crystal	space group	system	theory	formation energy of a pair of neighbouring anti-site defects [eV]
orthorhombic yttrium indium oxide	-	In_Y + Y_In antisite pair, charge: 0	ML-r²SCAN	1.19
Cs4AsS5	C2/m, monoclinic	Cs_As + As_Cs antisite pair, charge: 0	ML-r²SCAN+rVV10	2.88
InEu4H3N6	Im-3m, cubic	Eu_In + In_Eu antisite pair, charge: 0	ML-r²SCAN	1.47
MgPd2Sb	P63/mmc	Sb and Pd on each other's sites, charge: 0	ML-r²SCAN	2.22
Sb3S4	R-3m	Sb and S on each other's sites, charge: 0	ML-r²SCAN+rVV10	0.60
MgV2O6	P41212	V and Mg on each other's sites, charge: 0	ML-r²SCAN	2.00
RbTl7Mo4Se16	C2	Se and Tl on each other's sites, charge: 0	ML-r²SCAN+rVV10	1.70
Bi16Mo2I3O31	P-1, triclinic	I_Bi + Bi_I antisite pair, charge: 0	ML-r²SCAN	1.85
Cs7PaSi3Cl17	Pnma, orthorhombic	Si_Cs + Cs_Si antisite pair, charge: 0	ML-r²SCAN+rVV10	2.99
Bi3Te4	R-3m, rhombohedral	Bi_Te + Te_Bi antisite pair, charge: 0	ML-r²SCAN+rVV10	0.03
ordered Ga0.5Al0.5As	R3m, rhombohedral	Al_Ga + Ga_Al antisite pair, charge: 0	ML-r²SCAN	-0.05
DyCrH$_9$CN$_{13}$	C2/c	Dy and N on each other's sites, charge: 0	ML-r²SCAN+rVV10	5.78